Estimates for ideal, clean interfaces

* calcium(001)/polar orthorhombic hafnia-structured zirconia(110) interface: ML-predicted r2SCAN+rVV10 (remark: this method failed a lab check: a work of adhesion's change between two substrates) work of separation 1.67 J/m²
* F-43m TiCoSb(110) on Fm-3m K2Te(111): ML-predicted r2SCAN+rVV10 work of separation 0.54 J/m²
* cubic PdCu3(110) deposited on orthorhombic zirconium digermanide (001): ML-predicted r2SCAN+rVV10 work of separation 2.82 J/m²
* orthorhombic zirconium pentatelluride (010) deposited on rhombohedral La2GeI2(0001): ML-predicted r2SCAN+rVV10 (remark: this method failed a lab check: work of separation) work of separation 0.19 J/m²
* tetragonal tin(101) deposited on trigonal beryllium fluoride (10-11): ML-predicted r2SCAN+rVV10 (remark: this method failed a lab check: work of separation) work of separation 0.44 J/m²
* nickel(001)/magnesium aluminate (001) interface: ML-predicted r2SCAN+rVV10 (remark: this method failed a lab check: a work of adhesion's change between two substrates) work of separation 1.2 J/m²
* cubic lead sulfide (100) deposited on orthorhombic Sr3As4(110): ML-predicted r2SCAN+rVV10 work of separation 0.72 J/m²
* fcc thorium(110) deposited on cubic SrMg(100): ML-predicted r2SCAN+rVV10 work of separation 1.57 J/m²
* orthorhombic Pd2B(101) deposited on rhombohedral calcium hexafluoroplatinate (01-12): ML-predicted r2SCAN+rVV10 (remark: this method failed a lab check: work of separation) work of separation 0.7 J/m²
* fcc rhodium(100) deposited on cubic Ni3Ge(111): ML-predicted r2SCAN+rVV10 work of separation 4.44 J/m²
* hexagonal aluminum diboride (0001) deposited on rhombohedral bismuth selenide (0001): ML-predicted r2SCAN+rVV10 (remark: this method failed a lab check: work of separation) work of separation 0.98 J/m²
* rhombohedral molybdenum diboride (10-11) deposited on tetragonal FeNi(001): ML-predicted r2SCAN+rVV10 work of separation 5.49 J/m²
* trigonal magnesium bromide (0001) deposited on rhombohedral Ca2AsI(0001): ML-predicted r2SCAN+rVV10 work of separation 0.12 J/m²
* fcc aluminum(100) deposited on tetragonal lead titanate (100): ML-predicted r2SCAN+rVV10 (remark: this method failed a lab check: work of separation) work of separation 1.61 J/m²
* hexagonal Nb5N6(10-10) deposited on hexagonal LaZn5(10-10): ML-predicted r2SCAN+rVV10 work of separation 2.79 J/m²
* orthorhombic Zr2Se(010) deposited on hexagonal zinc sulfide (10-10): ML-predicted r2SCAN+rVV10 (remark: this method failed a lab check: work of separation) work of separation 1.78 J/m²
* cubic ZrRu(111) deposited on orthorhombic ZrPtGe(100): ML-predicted r2SCAN+rVV10 work of separation 4.41 J/m²
* thallium(0001)/B-terminated vanadium diboride (0001) interface: ML-predicted r2SCAN+rVV10 (remark: this method has passed no lab check, and failed one on pairs that react) work of separation 1.58 J/m²
* cubic Ba3SnO(100) deposited on cubic dititanium carbide (100): ML-predicted r2SCAN+rVV10 work of separation 1.49 J/m²
* Pnnm Pd2B(010) on Pm-3m CsPbF3(100): ML-predicted r2SCAN+rVV10 (remark: this method failed a lab check: work of separation) work of separation 0.83 J/m²
* cubic scandium monosulfide (100) deposited on C49 zirconium disilicide (001): ML-predicted r2SCAN+rVV10 work of separation 1.73 J/m²
* Im-3m W(111) on P6/mmm SrAg5(10-10): ML-predicted r2SCAN+rVV10 work of separation 2.76 J/m²
* trigonal Sb2Te(0001) deposited on orthorhombic thorium diselenide (001): ML-predicted r2SCAN+rVV10 (remark: this method failed a lab check: work of separation) work of separation 0.66 J/m²
* titanium(0001)/rhodium silicide (001) interface: ML-predicted r2SCAN+rVV10 (remark: this method has passed no lab check, and failed one on pairs that react) work of separation 4.33 J/m²
* D022 NbGa3(001) deposited on cubic ScAuSn(110): ML-predicted r2SCAN+rVV10 (remark: this method failed a lab check: work of separation) work of separation 2.48 J/m²
* Pnnm RuP2(010) on P3121 GeO2(10-10): ML-predicted r2SCAN+rVV10 work of separation 2.06 J/m²
* C2/m CuAl(001) on Fm-3m PmPo(100): ML-predicted r2SCAN+rVV10 work of separation 1.67 J/m²
* hexagonal carbon(0001) deposited on orthorhombic zirconium digermanide (021): ML-predicted r2SCAN+rVV10 work of separation 0.41 J/m²
* monoclinic Pt3Si(10-1) deposited on orthorhombic strontium stannate (001): ML-predicted r2SCAN+rVV10 (remark: this method failed a lab check: work of separation) work of separation 1.68 J/m²
* P63/mmc NiSb(10-10) on I4/mmm Ba4As2O(001): ML-predicted r2SCAN+rVV10 (remark: this method failed a lab check: work of separation) work of separation 1.18 J/m²
* hexagonal vanadium aluminum carbide (0001) deposited on hexagonal neodymium(0001): ML-predicted r2SCAN+rVV10 work of separation 3.24 J/m²
* fcc copper(110) deposited on cubic FeNi3(100): ML-predicted r2SCAN+rVV10 work of separation 4.02 J/m²